Machine-learning estimates for known or invented materials.

* cobalt aluminide/3C-SiC (001): ML-r²SCAN interfacial energy 2.14 J/m2
* chromium monoboride/aluminum arsenide (001): ML-r²SCAN interfacial energy 2.41 J/m2